Estimated by a model fitted to DFT

* film of tantalum(110) on discandium carbide (0001): estimated r²SCAN+rVV10 work of separation 3.23 J/m²
* 4H-type silicon carbide (11−20) covered by scandium(0001): estimated r²SCAN+rVV10 (remark: this method failed its lab check) work of separation 4.16 J/m²
* film of CuBS2(101) on manganese sulfide (100): estimated r²SCAN+rVV10 work of separation 0.71 J/m²
* film of tantalum nitride (10-10) [P-62m] on thallium hexachloroplatinate (111): estimated r²SCAN+rVV10 (remark: this method failed a lab check: work of separation) work of separation 2.01 J/m²
* film of LaMg2(100) on LaGa2(10-12): estimated r²SCAN+rVV10 work of separation 2.07 J/m²
* film of MgBe2N2(0001) on thallium indium disulfide (10-12): estimated r²SCAN+rVV10 work of separation 0.37 J/m²
* film of lanthanum monoselenide (100) on titanium(III) oxide (0001): estimated r²SCAN+rVV10 work of separation 1.58 J/m²
* film of holmium monotelluride (100) on yttrium monosilicide (001): estimated r²SCAN+rVV10 work of separation 1.15 J/m²